formula & symmetry & theory & result \\
\hline
KSC$_{2}$N$_{2}$I & Cmcm & ML-r²SCAN shifted to the HSE06 gap + spin-orbit coupling & birefringence in the long-wavelength limit 0.39 \\
AgSr$_{2}$ & C2/m & ML-r²SCAN & average sound speed v$_{avg}$ 1.75 km s⁻¹ \\
Te3SeO8 & P-1 & ML-r²SCAN+rVV10 & electron density-of-states effective mass 2.54 m_0 \\
Pt$_{5}$TiSi & I4/mmm & ML-r²SCAN & density ρ 16.6 g/cm3 \\